Throughout this document, values are a machine-learned model's estimates of what the named functional would produce, not calculations or measurements. Some random noise has been added.

Q: What is the ML-HSE06 binding energy (drop in energy from two distant neutral defects to one neutral pair) for Si (Fd-3m) containing an interstitial Ag atom and Na on the Si sublattice as nearest neighbours? A: about 2.92 eV.
[ML-HSE06] The pair stabilization energy (energy saved by combining two neutral defects into a neutral complex) for the first-neighbour pair formed by Ga occupying one Ge site and a single Ga atom replacing Ge in SiGe, ordered as zinc blende (the real alloy is random) is 0.5 eV.
For the dopant-decorated vacancy Bi3GaV in silicon (remark: all defects neutral), the cumulative binding energy expected from ML-HSE06 is 6.6 eV.
In the ML-HSE06 description of Si (Fd-3m) containing one Ta atom in an interstitial position attached to a monovacancy with two S substituted in its first shell (remark: all defects neutral), the interstitial trapping energy is about 2.4 eV.
Result for the nearest-neighbour pair of the H interstitial and the O_Si substitutional defect in SiGe (remark: all defects neutral), ML-HSE06 level, pairwise binding energy: about 1.90 eV.
Based on ML-HSE06, the incremental interstitial binding energy for a vacancy whose nearest neighbours include two Be in Si after capturing a single Sc interstitial (remark: all defects neutral) is estimated at about 3.78 eV.
At the ML-HSE06 level, the neutral binding energy (referenced to the two isolated neutral defects, positive if pairing is favoured) for the nearest-neighbour pair of an interstitial Sc atom and the Ba_Si substitutional defect in Si is about 2.88 eV.
ML-HSE06 pairwise binding energy for the nearest-neighbour pair of one Be atom in place of a host Si atom and substitutional Hf on the Si site in Si (Fd-3m) (remark: all defects neutral): about 1.4 eV.
The ML-HSE06 data give the neutral-state binding energy for an extra Ag atom between lattice sites and interstitial H in adjacent positions in the SiGe lattice as 0.76 eV.
With the ML-HSE06 functional, the neutral-pair binding energy for substitutional Mg on the Si site and a single Mg atom replacing Si on neighbouring sites in silicon works out to 1.59 eV.
The ML-HSE06 data give the pair dissociation energy (energy needed to split the neutral pair into isolated neutral defects) for the Au-on-Si substitution and substitutional Mn on the Ge site on neighbouring sites in SiGe, ordered as zinc blende (the real alloy is random) as 0.55 eV.
When the SnMg3V cluster in Ge is treated with ML-HSE06, the total binding energy (fully separated minus clustered, neutral charge states throughout) is about 4.1 eV.
With the ML-HSE06 functional, the pair dissociation energy (energy needed to split the neutral pair into isolated neutral defects) for SiGe (F-43m) containing one Mg atom in place of a host Si atom and interstitial Sc as nearest neighbours works out to 1.8 eV.
Within the ML-HSE06 approximation, the binding energy (energy released when two neutral defects form a neutral pair) for substitutional Re on the Ge site and a single Zr interstitial in adjacent positions in the SiGe, ordered as zinc blende (the real alloy is random) lattice takes the value about 2.09 eV.
The predicted interstitial binding energy (relative to the existing neutral cluster and a distant neutral interstitial, positive if bound) for the S4V complex in germanium with F at an interstitial site attached, using ML-HSE06, is 1.4 eV.
